Machine-learning estimates, not calculations

ML-DFT-r2SCAN run on SiC [F-43m], Bi migration by the interstitial mechanism, 3C, charge +5 finished: migration barrier = 4.65 eV